Properties predicted by machine learning for real and hypothetical materials (not calculations):

Calculations on HgSc2S4 in Fd-3m (at 300 K) with ML-DFT-r2SCAN yield a median velocity of the phonons responsible for heat conduction of 2.04 km s⁻¹.

Calculations on Sc<sub>2</sub>CoMnO<sub>6</sub> in P2<sub>1</sub>/c, monoclinic (300 K) with ML-r2SCAN+U yield a median velocity of the phonons responsible for heat conduction of 3.82 km s⁻¹.